These notes report only estimates from a machine-learned model of what the named methods would give, not calculations or measurements. Some random noise has been added.

ML-estimated r2SCAN predicts the interface segregation energy for Lu3Si5 on Ge(001) with the Li interstitial at the interface (remark: an idealized interface) to be -0.8 eV.
The ML-estimated r2SCAN prediction for the bulk-to-interface segregation energy of an extra Al atom between lattice sites where Ti2Ga3 (relaxed from COD 1522704) meets Si(001) (remark: an idealized interface) is about -2.2 eV.
For Te occupying one Si site placed at the Sr-on-Si(110) interface (remark: an idealized interface), ML-estimated r2SCAN gives the segregation energy (dopant energy at the best interface site minus that inside the semiconductor) as -4.9 eV.
According to ML-estimated r2SCAN, the segregation energy (best interface site versus semiconductor bulk, negative values favour pile-up) for the F interstitial at the interface of amorphous Zr0.9Y0.1O1.95 on Si(001) (remark: an idealized interface; a learned potential made the glass) equals -3.07 eV.
The ML-estimated r2SCAN value of the energy of segregation (dopant at the optimal interface site minus dopant in the semiconductor) for the CaAl2/Si(111) interface with one N atom in an interstitial position (remark: an idealized interface) is -2.7 eV.
The ML-estimated r2SCAN best-site segregation energy (interface minus semiconductor interior) for Mg occupying one Si site at the interface that SiGe(001) forms with amorphous ScTaO4 (remark: an idealized interface; a learned potential made the glass) is -1.2 eV.
The segregation energy per atom (most stable interface position minus a position inside the semiconductor) obtained with ML-estimated r2SCAN for HfGe2 on Ge(001) with the B_i defect at the interface (remark: an idealized interface) is -3.82 eV.
What does ML-estimated r2SCAN give for the segregation energy of a single Te atom replacing Si at the interface of HfN on SiGe(110) (remark: an idealized interface)? -2.6 eV.
ML-estimated r2SCAN | the Au_i defect at the interface that SiGe(110) forms with SrSi (relaxed from COD 1538529) (remark: an idealized interface) | segregation energy per atom (most stable interface position minus a position inside the semiconductor) | -3.18 eV
Evaluating the energy of segregation (dopant at the optimal interface site minus dopant in the semiconductor) for a single Zn atom replacing Ge at the interface between amorphous Ti0.8Zr0.2O2 and Ge(001) (remark: an idealized interface; a learned potential made the glass) with ML-estimated r2SCAN gives -0.1 eV.
ML-estimated r2SCAN puts the interfacial segregation energy for C on a host lattice site at the interface between Sb (arsenic type) and Si(111) (remark: an idealized interface) at 0.0 eV.
The value we adopt for the ML-estimated r2SCAN interfacial dopant segregation energy of the Ru interstitial at the plane of contact between NbAl3 and Si(001) (remark: an idealized interface) is -2.61 eV.
Note that the ML-estimated r2SCAN interface segregation energy (referenced to the dopant inside the semiconductor, negative if the best interface site attracts it) for substitutional N where amorphous Hf2La2O7 meets Si(001) (remark: an idealized interface; a learned potential made the glass) is about -1.2 eV.
